Within ML-r²SCAN+rVV10, bilayer Sr2CuO2Br2 (remark: this method failed a lab check) is found to have a work of separation W_sep of 0.297 J m⁻².
AlBi2S4Cl (2L) was studied in ML-r²SCAN+rVV10 (remark: this method failed a lab check), where its work of separation W_sep equals 0.371 J m⁻².